# Approximate values from a learned model for materials that may not exist

ML-HSE06+SOC run on interface of InₓGa₁₋ₓAs (x = 0.5) with In₀.₁₂₅Al₀.₆₈₇₅Ga₀.₁₈₇₅As₀.₆₂₅Sb₀.₃₇₅ on InP(001) (remark: this method failed a lab check) finished: electron barrier from In₀.₅Ga₀.₅As into In₀.₁₂₅Al₀.₆₈₇₅Ga₀.₁₈₇₅As₀.₆₂₅Sb₀.₃₇₅ = 0.95 eV
ML-r2SCAN with HSE06 band edges run on Cs₂Cr₂(SeO₃)₃F₂ (space group Cm), oxygen-on-fluorine antisite (remark: further charges may be stable) finished: acceptor ionization energy (1-/0) = 1.58 eV
ML-r2SCAN+rVV10 run on amorphous Si91N9 at 2.503 g/cm³ (remark: a learned potential made the glass) finished: E-modulus = 129 GPa
ML-r2SCAN+U run on Li₂VGaO₅ (space group P4/nmm) finished: me* = 4.7 m₀